Estimated by a model fitted to DFT

[ML-predicted HSE06] theta-Al2O3, nearest-neighbor pair of a lithium interstitial and tellurium on the oxygen site: binding energy of the complex formed via Te_O(0) + Li_i(-1) → Te_O–Li_i(-1) = 0.96 eV
[estimated HSE06] silicon, P_Si-Cr_i complex: binding energy, neutral complex from neutral partners = 0.16 eV